Ta5HfN4 [C2/m, #12] by ML-r2SCAN → abs. cross section per particle volume (small sphere in water, 700–1350 nm) 4.80 μm²/μm³